Values estimated by a neural network for possibly hypothetical materials:

| crystal | symmetry | case | functional | remark | result |
|---|---|---|---|---|---|
| Ba₅Si₄ | P4₁2₁2, No. 92 | - | ML-DFT-PBEsol | - | shear modulus of elasticity 17.8 GPa |
| CuI (110) (F4̄3m)/KInTe₂ (110) (I4/mcm) | - | - | ML-r²SCAN+rVV10 with HSE06 band edges | - | valence-band edge of CuI above that of KInTe₂ -0.47 eV |
| BTa2F12 | P-1 | - | ML-r²SCAN+U+rVV10 | without LO-TO splitting | ω_max(Γ) 1033 cm-1 |
| monolayer MoS2 on WSi2(110) | - | - | ML-r²SCAN+rVV10 | - | unrelaxed work of separation W_sep 0.95 J/m^2 |
| NiAl (110)/rutile-structured SiO₂ (110) | - | - | ML-r²SCAN+rVV10 | this method failed a lab check | W_sep 0.91 J/m^2 |
| Er₂O₂GeN₂ | P3̄m1, No. 164 | O vacancy hopping, ion charge: -2, path: the easiest | ML-HSE06 on a learned potential's paths | - | migration energy 0.84 eV |
| Ba3La2O6 | I4/mmm | (101) surface, from the bulk band edges | ML-DFT-r2SCAN | - | ionisation energy 3.76 eV |
| Er₂Cu₄Ni | Pbcm, No. 57 | - | ML-r²SCAN+rVV10 | - | heat of formation -0.29 eV atom⁻¹ |
| non-crystalline (SnO₂)₀.₉₀₁(Sc₂O₃)₀.₀₉₉ | - | - | ML-r²SCAN+rVV10 | a learned potential made the glass | mass per unit volume 6.17 g cm⁻³ |
| 1L MoSi₂N₄ supported on Ag (111) | - | - | ML-r²SCAN+rVV10 with HSE06 band edges | this method failed a lab check | Schottky barrier height for electrons 0.12 eV |
| CuGdO₂ | R3̄m, No. 166 | (011̄2)-oriented surface | ML-r²SCAN+U | - | ionisation energy 4.76 eV |
| CdCaCl₄ | R3̄m, No. 166 | - | ML-HSE06+D3 | - | heat of formation -2.01 eV atom⁻¹ |
| Sn₂₃Cd₁₃Sm₆ | Pmmm, No. 47 | - | ML-DFT-r2SCAN | - | B_0 57 GPa |
| CuBaO₂ | P4/mmm, No. 123 | - | ML-DFT-r2SCAN | without LO-TO splitting | ω_max(Γ) 474 cm-1 |
| Pt (111)/ZrC (001) | - | - | ML-r²SCAN+rVV10 | this method failed a lab check | W_sep 3.45 J/m^2 |
| Mg2Zn2S3Se | C2 | Se vacancy | ML-r²SCAN+rVV10 with HSE06 band edges | further charges may be stable | (0/−) defect level above the top of the valence band 3.39 eV |
| Y₂Ca₃Sb₄ | R3, No. 146 | - | ML-GW (G0W0 from r²SCAN) | - | estimated E_g 1.02 eV |
| PTeSe₂ | P1, No. 1 | - | ML-r²SCAN and r²SCAN+rVV10 | - | static dielectric constant ε_0 8.5 |
| YB₁₂ (100) (Fm3̄m)/Bi₂TeO₅ (100) (Aem2) stack | - | - | ML-r²SCAN+rVV10 | this method failed a lab check | W_sep 1.90 J/m^2 |
| AuAsO3 | Cmm2 | - | ML-DFT-r2SCAN | - | estimated E_g 0.24 eV |
| Cd₂BaAs₂ | P3̄m1, No. 164 | (101̄8)-oriented surface, from the bulk band edges | ML-DFT-HSE06 | - | ionisation energy 3.90 eV |
| In₂FeMnO₆ | R3m, No. 160 | (101̄1)-oriented surface, from the bulk band edges | ML-r²SCAN+U | - | ionisation energy 5.23 eV |
| Cd3Hg3Te2S4 | P-3 | - | ML-r²SCANh | - | static dielectric constant ε_0 15.7 |
| bilayer TaCo2Br2 | - | - | ML-r²SCAN+rVV10 | this method failed a lab check | work of separation W_sep 0.296 J/m^2 |